Predictions of a model fitted to DFT for possibly hypothetical materials

Within ML-HSE06 + SOC, Si0.90625Sn0.09375/Si0.78125Ge0.21875 on Si0.75Ge0.25(001) (remark: this method failed a lab check) is found to have a CBO (Si0.78125Ge0.21875 − Si0.90625Sn0.09375) of 0.0 eV.
YCu3Ge2(021) (No. 59) was studied in ML-r2SCAN, where its workfunction equals 4.1 eV.
a-Ta–Hf–La–O (14.1 at.% Ta, 11.5 at.% Hf, 6.4 at.% La and 67.9 at.% O) was studied in ML-r2SCAN (remark: a learned potential made the glass), where its dielectric constant κ (static) equals 20.
Within ML-r2SCAN+rVV10, AgF5 (No. 15) is found to have a predicted band gap of 0.9 eV.
Within ML-r2SCAN, YAl11N12 (No. 36) is found to have a clamped-ion permittivity ε_∞ computed with the r2SCAN functional of 4.5.
Within ML-HSE06, a-GaAsSbSe (atomic ratio Ga:As:Sb:Se = 10:49:5:36) (remark: a learned potential made the glass) is found to have a predicted E_g (without band tails) of 1.8 eV.
Within ML-r2SCAN+rVV10, Na2C2O4 (P-1) is found to have a hole effective mass of 5 m₀.
Within ML-HSE06 + SOC, AlAs0.5625Sb0.4375/Si0.75Ge0.25 on Si(110) (remark: this method failed a lab check) is found to have a VBO (AlAs0.5625Sb0.4375 − Si0.75Ge0.25) of 0.3 eV.